Surrogate-model predictions

boron nitride (F-43m), Cl(N)–W(B) center by ML-predicted hybrid DFT (HSE06) -> binding energy E_b for Cl(N)²⁺ + W(B)³⁺ ⇌ (Cl(N)-W(B))⁵⁺ (positive if bound) -3.19 eV
monoclinic hafnium oxide, Re(Hf)–Sc(Hf) center by ML-predicted hybrid DFT (HSE06) -> binding energy E_b for Re(Hf)³⁺ + Sc(Hf)⁻ ⇌ (Re(Hf)-Sc(Hf))²⁺ (positive if bound) 0.76 eV
strontium titanate (I4/mcm), interstitial Lu (Lu(i)) diffusion, tetragonal, 3+ charge state by estimated DFT (r2SCAN) -> migration barrier 2.02 eV
silicon nitride (P6_3/m), interstitial Br (Br(i)) diffusion, β-phase, 3+ charge state by ML-DFT (r2SCAN) -> migration barrier 0.54 eV
cubic indium oxide, Be(In)–Y(In) center by surrogate hybrid DFT (HSE06) -> binding energy E_b for neutral pair from neutral constituents (positive if bound) 0.28 eV
monoclinic gallium oxide, W(Ga)–H(i) center by ML-hybrid DFT (HSE06) -> binding energy E_b for neutral pair from neutral constituents (positive if bound) 0.11 eV
diamond (carbon), N(C)–K(i) center by ML-predicted hybrid DFT (HSE06) -> binding energy E_b for N(C)⁰ + K(i)⁺ ⇌ (N(C)-K(i))⁺ (positive if bound) 0.83 eV
zircon (ZrSiO4), Ca(Zr)–Li(Zr) center by ML-estimated hybrid DFT (HSE06) (remark: shallow levels aren't counted) -> (4-/5-) transition level below the conduction band 3.88 eV
gold (Fm-3m), diffusion of the La(Au)-Vac(Au) complex, fcc by ML-estimated DFT (r2SCAN) -> migration barrier 1.16 eV
wurtzite gallium nitride, S(N)–Vac(N) center by ML-predicted hybrid DFT (HSE06) -> binding energy E_b for S(N)⁺ + Vac(N)⁰ ⇌ (S(N)-Vac(N))⁺ (positive if bound) 0.42 eV
zirconium nitride (Fm-3m), diffusion of the In(Zr)-Vac(Zr) complex, rock-salt by estimated DFT (r2SCAN) -> migration barrier 3.99 eV
ordered Hf0.5Zr0.5O2 (Pc), interstitial Au (Au(i)) diffusion, ordered ferroelectric, 1+ charge state by surrogate DFT (r2SCAN) -> migration barrier 1.25 eV
germanium (Fd-3m), interstitial Br (Br(i)) diffusion, diamond-cubic, 3+ charge state by surrogate DFT (r2SCAN) -> migration barrier 1.69 eV
IGZO (P2/m), Ga(In)–Na(Ga) center, ordered alloy phase by ML-estimated hybrid DFT (HSE06) -> binding energy E_b for Ga(In)⁰ + Na(Ga)⁰ ⇌ (Ga(In)-Na(Ga))⁰ (positive if bound) 0.33 eV
SnO2 (P42/mnm), C migration by the interstitial mechanism, rutile, charge 0 by ML-estimated hybrid DFT (HSE06) -> migration barrier 1.57 eV
alpha-quartz germanium dioxide (P3_121), Al(Ge)–Zn(Ge) center by ML-hybrid DFT (HSE06) -> binding energy E_b for Al(Ge)⁺ + Zn(Ge)⁺ ⇌ (Al(Ge)-Zn(Ge))²⁺ (positive if bound) 0.77 eV